| Formula | Theory | Remark | Separation work [J/m²] |
|---|---|---|---|
| film of Ag(001) on PdSi(111) | ML-r2SCAN+rVV10 | this method failed a lab check | 2.15 |
| Ti(0001) on SiO2(100) (rutile structure) | ML-r2SCAN+rVV10 | this method failed a lab check | 1.82 |
| film of CuAu(101) on β-silicon nitride-type Si₃N₄(101̄0) | ML-r2SCAN+rVV10 | this method failed a lab check | 1.68 |
| Pd(001) on BN(110) (zinc blende structure) | ML-r2SCAN+rVV10 | this method failed a lab check | 1.79 |
| film of CuZn(110) on Al-terminated LiAlO₂(101) | ML-r2SCAN+rVV10 | this method failed a lab check | 1.24 |
| film of Ni(111) on CaCO₃(101̄4) | ML-r2SCAN+rVV10 | this method failed a lab check | 0.76 |
| film of Ag(111) on Ca-terminated CaZrO₃(010) | ML-r2SCAN+rVV10 | this method failed a lab check | 0.78 |
| Ag(111) on WO2(100) (tugarinovite structure) | ML-r2SCAN+rVV10 | this method failed a lab check | 1.15 |
| film of Li(110) on Mo₂N(101) | ML-r2SCAN+rVV10 | this method failed a lab check | 2.36 |
| film of Ir(111) on TaN-terminated Ta₂N(101̄1) | ML-r2SCAN+rVV10 | this method failed a lab check | 3.78 |
| Os(0001) on Sr2TiO4(001) (K2NiF4 structure) | ML-r2SCAN+rVV10 | this method failed a lab check | 1.00 |
| film of TiN(001) on NiSi(011) | ML-r2SCAN+rVV10 | this method failed a lab check | 1.67 |